Machine-learning estimates, not calculations

crystal & space group & case & functional & remark & result \\
\hline
α-Al2O3 & - & Li_Al-V_Al pair with charge -5 & surrogate r2SCAN & - & migration barrier 2.17 eV \\
silicon & - & B at a site normally held by Si paired with S on the Si sublattice at nearest-neighbour distance & ML-HSE06 & - & neutral-state association energy 1.4 eV \\
cubic Y2O3 & Ia-3 & Na in place of one Y atom beside Li replacing an Y atom & surrogate HSE06 & shallow levels aren't counted & ε(-1/-2) − E_V 1.44 eV \\
Hf0.5Zr0.5O2 in hafnia's polar orthorhombic form, with Hf and Zr in alternate (001) planes & - & Ca on Hf's site next to Ta on Hf's site & estimated HSE06 & - & defect-pair binding energy for Ca_Hf(-2) + Ta_Hf(0) → Ca_Hf–Ta_Hf(-2) 0.09 eV \\
3C-silicon carbide & F-43m, No. 216 & interstitial vanadium diffusion, doubly positive & estimated DFT-r2SCAN & - & migration barrier 2.82 eV \\
ZrSiO4 & I41/amd & interstitial Be diffusion, zircon-type, charge +2 & surrogate r2SCAN & - & activation energy for migration 0.37 eV \\
bixbyite In2O3 & - & vacancy-mediated Cl_O (V_O partner) in charge state +1 & ML-estimated r2SCAN & - & migration barrier 2.7 eV \\
C & Fd-3m & 1NN complex of a single O interstitial with the Sn_C substitutional defect & ML-predicted HSE06 & - & binding energy at E_F = mid-gap 0.55 eV \\
SnO & - & mobile interstitial Fe with charge +1, tetragonal & ML-r2SCAN & - & hopping barrier for long-range diffusion 0.53 eV \\
rutile SnO2 & P42/mnm & nearest-neighbor pair of F on the O site and C replacing an O atom & estimated HSE06 & - & energy gain upon C_O(+6) + F_O(+1) → C_O–F_O(+7) -1.66 eV \\
h-BN & - & nearest-neighbour configuration of the C interstitial and interstitial Fe & ML-predicted HSE06 & shallow levels aren't counted & transition level below conduction band (+2/+1) 5.07 eV \\
ferroelectric orthorhombic HfO2 & - & complex of the oxygen vacancy and a hafnium atom at an interstitial site & ML-estimated HSE06 & - & binding energy (attraction positive) for v_O(0) + Hf_i(-1) → v_O–Hf_i(-1) 1.84 eV \\
NiSi & Pnma & W_Si–V_Si pair, orthorhombic & ML-estimated r2SCAN & - & rate-limiting migration barrier 1.86 eV \\
hafnon, HfSiO4 & - & interstitial Re atoms in charge state +1 & ML-predicted HSE06 & - & activation energy for migration 1.54 eV \\
wurtzite GaN & - & Be_i-Be_i complex & surrogate HSE06 & shallow levels aren't counted & +2/+1 ionization level above the VBM 3.04 eV \\
CaF2 & Fm-3m & vacancy-mediated Sc_Ca (V_Ca partner), q = -1, fluorite-type & ML-predicted r2SCAN & - & kinetic barrier to long-range diffusion 2.53 eV \\
β-Si3N4 & - & Si at a site normally held by N paired with a single Li interstitial at nearest-neighbour distance & ML-predicted HSE06 & - & complex binding energy with E_F at mid-gap 0.43 eV \\
α-quartz GeO2 & - & Fe interstitial directly beside Sr occupying one Ge site & ML-HSE06 & shallow levels aren't counted & transition level below conduction band (+2/+1) 4.53 eV \\
wurtzite AlN & - & Hf_Al substitutional defect in the first coordination shell of In on the Al sublattice & ML-predicted HSE06 & - & binding energy when E_F lies at the valence band's top -0.02 eV \\
monoclinic ZrO2 & - & In on the Zr site beside a Hf_Zr substitution & estimated HSE06 & - & binding energy of the neutral pair -0.02 eV \\
zinc-blende ZnS & F-43m & nearest-neighbor pair of interstitial O and a Li_Zn substitution & ML-HSE06 & - & binding energy (positive if they attract) (Li_Zn(-1) + O_i(0) → Li_Zn–O_i(-1)) 0.47 eV \\
zinc-blende GaAs & - & Cu_Ga substitutional defect with one Ni atom in place of a host Ga atom as its nearest neighbour & ML-estimated HSE06 & shallow levels aren't counted & ε(-2/-3) referenced to the valence band edge 0.87 eV \\
InGaZnO4 & P2/m & complex of a Na atom occupying an In site and a F atom at an interstitial site, an ordered alloy & estimated HSE06 & shallow levels aren't counted & E_C − ε(0/-1) 2.06 eV \\
quartz (SiO2) & P3221 & Mg_Si substitutional defect immediately neighbouring Li occupying one Si site & estimated HSE06 & - & binding energy for Li_Si(0) + Mg_Si(0) → Li_Si–Mg_Si(0) 3.93 eV \\
CdTe & F-43m & Mn_int [0], zinc-blende & ML-predicted HSE06 & - & activation energy for migration 0.46 eV \\
TiO2 & - & I_int, q = +1, anatase & estimated HSE06 & - & kinetic barrier to long-range diffusion 1.09 eV \\
zinc-blende BAs & - & Cr interstitial carrying total charge 0 & ML-HSE06 & - & energy barrier for diffusion (excluding formation) 2.26 eV \\
β-Ga2O3 & C2/m & 1NN complex of a single Se atom replacing O with substitutional P on the O site & ML-predicted HSE06 & - & binding energy evaluated at the host's own trapped hole's level -3.11 eV \\
cubic Sc2O3 & - & nearest-neighbour configuration of Mo at a site normally held by Sc and As at a site normally held by O & surrogate HSE06 & - & neutral complex dissociation energy 2.89 eV \\
cubic InP & F-43m & 1NN complex of S occupying one P site with interstitial Ni & ML-HSE06 & - & neutral complex dissociation energy 0.04 eV \\
hexagonal La2O3 & P-3m1 & Se_O substitutional defect with the W_La substitutional defect as its nearest neighbour & ML-estimated HSE06 & shallow levels aren't counted & -2/-3 thermodynamic level (from VBM) 4.86 eV \\
LaAlO3 & R-3c & mobile interstitial N, q = -1, rhombohedral & ML-predicted r2SCAN & - & migration energy 1.27 eV \\